| formula | symmetry | case | functional | result |
|---|---|---|---|---|
| TiVO4 | Pmn21 | at 300 K | ML-r2SCAN+U | percentage contribution of four-phonon processes to the scattering of heat-carrying phonons 5.03 |
| Ta3Mn3Nb2AlCu | P4/mmm | - | ML-r2SCAN meta-GGA | elastic modulus c33 274 GPa |
| Ra2YbVO6 | Fm-3m | - | ML-r2SCAN meta-GGA | energy of the next same-spin conduction band above the lowest conduction band 0.84 eV |
| Cd3Bi2O7 | I4/mmm | - | ML-r2SCAN meta-GGA | elastic modulus c13 96 GPa |
| Ac2H2ICl3 | P3m1 | - | ML-HSE06 hybrid DFT | estimated E_g^dir (with SOC) 4.76 eV |
| ZnGaSBr | C2221 | - | ML-r2SCAN with spin–orbit coupling | valence-band spin splitting 2.62 meV |
| SnVO4 | Pmn21 | - | ML-r2SCAN+U | mass per unit volume 5.81 g cm⁻³ |
| GdMoN2 | P63/mmc | - | ML-r2SCAN meta-GGA | net magnetization 1.105 T |